Formula, Space group, Case, Theory, Remark, Result
amorphous Si2Ta2O9 on InGaAs2, -, -, ML-r2SCAN with hybrid band edges, a learned potential made the glass; this method failed a lab check, electron tunneling barrier 2.51 eV
SnO (tin oxide), Pmn2_1, substitutional B on the O site, "an ML model of the study of a defect (r2SCAN+rVV10, against HSE06's band edges)", further charges may be stable, defect formation energy at mid-gap under the most favorable growth conditions 3.60 eV
ZrWSi glass (atomic ratio Zr:W:Si = 52:23:25), -, -, ML-r2SCAN meta-GGA, a learned potential made the glass, density ρ 8.40 g/cm3
LaCoPtC2, I-4m2, -, ML-r2SCAN meta-GGA, -, predicted band gap 0.00 eV
V3Ru4Si (vanadium ruthenium silicide), Im-3m, (411) slab, ML-r2SCAN+rVV10, -, surface energy per unit area 2.97 J m-2
intermetallic Ni2InCu2, P4/mbm, -, ML-r2SCAN meta-GGA, -, predicted band gap 0.00 eV
AgPdPt2Au2, Cmcm, (010) surface, an ML model of the study of adsorption in HSE06+D4 (starting from r2SCAN's structures), -, E_ads(C) from HSE06+D4 4.03 eV
ZnSiN2, Pna2_1, "single Si ↔ Zn site swap, charge: 0", ML-r2SCAN meta-GGA, -, defect formation energy E_form of a closely spaced antisite pair 2.98 eV
CuMg2O3, C2/m, -, ML-r2SCAN meta-GGA, -, effective mass of electrons 3.4 m₀
face-centered cubic Rh, -, dilute Mg impurity, ML-r2SCAN meta-GGA, -, impurity solution energy relative to its pure element -0.83 eV
"Zn0.375Mg0.625S/Si interface, strained to Si0.5Ge0.5 (001)", -, -, ML-HSE06+SOC, this method failed a lab check, band offset VBM(Zn0.375Mg0.625S) − VBM(Si) -1.88 eV
C6H6RaB8O4, C2/c, -, ML-r2SCAN+rVV10, -, valence-band hole effective mass 4.0 m₀
"PbSnO3/AgNbO3 interface, strained to NdScO3 (001)", -, -, an ML model of a dielectric-dependent hybrid+SOC, this method failed a lab check, band offset VBM(PbSnO3) − VBM(AgNbO3) -0.26 eV
R-3m RbLaO2(0001) deposited on F-43m GaAs(110), -, -, ML-r2SCAN+rVV10 with HSE06 band edges, -, band offset VBM(RbLaO2) − VBM(GaAs) 0.50 eV
Mg6Sr9Ge3Te6P28, Pc, -, ML-r2SCAN+rVV10, -, effective mass of electrons 0.60 m₀
Y5Sn3/InP(110) interface, -, -, ML-r2SCAN with HSE06 band edges, this method failed a lab check, n-SBH 0.20 eV
Ta3CSb, Cmcm, (130) slab, ML-r2SCAN meta-GGA, -, workfunction 4.03 eV
TiCr17Si15, Pm-3m, -, ML-r2SCAN meta-GGA, -, modulus of rigidity (G) 150 GPa
ThS2Cl2, C2/m, -, ML-r2SCAN+rVV10, -, bulk modulus K 22.0 GPa
"Ba0.5Pb0.5SnO3/LaGa0.25Sc0.75O3 interface, strained to PbSnO3 (001)", -, -, an ML model of a dielectric-dependent hybrid+SOC, this method failed a lab check, band offset VBM(Ba0.5Pb0.5SnO3) − VBM(LaGa0.25Sc0.75O3) 0.02 eV
"amorphous Hf–Si–La–O (30.5 at.% Hf, 1.7 at.% Si, 1.3 at.% La and 66.4 at.% O)", -, -, ML-r2SCAN with HSE06's shift, a learned potential made the glass; this method failed a lab check, predicted optical band gap Eg from the Tauc plot 5.54 eV
1L-ZrS3 in contact with MoSi2(110), -, -, ML-r2SCAN+rVV10, -, energy per unit area to separate the interface into unrelaxed slabs 1.48 J m-2
TlV(HPO4)(H2PO4)2·H2O, Pc, -, ML-r2SCAN+U+rVV10, -, E_form -1.84 eV per atom
FePd5Sb (iron palladium antimonide), P4/mmm, -, ML-r2SCAN meta-GGA, -, bare plasma frequency ωpl 2.92 eV